| Crystal | Space group | Case | Functional | Remark | Result |
|---|---|---|---|---|---|
| Nb4CS5 | C2/m, monoclinic | - | ML-DFT-r2SCAN | - | αV/3 at 300 K 9.2 ppm/K |
| HfCoGa5 | R-3m, rhombohedral | (11-20)-oriented surface | ML-DFT-r2SCAN | - | work function φ 4.50 eV |
| interface between Y and GaSb(001) | - | - | ML-DFT-r2SCAN | - | γ_int -2.85 J m-2 |
| amorphous As17Si14Se41S28 | - | - | an ML model of a learned potential | - | mass density ρm 3.12 g/cc |
| P63/mmc MoTe2(0001) with a P21/c XeF3(10-1) overlayer | - | - | ML-r2SCAN+rVV10 with HSE06 band edges | - | band offset VBM(XeF3) − VBM(MoTe2) -3.63 eV |
| amorphous Ni82Te18 oxide | - | - | ML-DFT-r2SCAN | a learned potential made the glass | static relative permittivity 13.6 |
| interface between Ti5Si3 and AlGaN2(0001) | - | - | ML-DFT-r2SCAN | - | γ_int 0.30 J m-2 |
| V6Ir3Pd3Rh4 | C2/m, monoclinic | - | ML-DFT-r2SCAN | - | estimated energy gap 0.00 eV |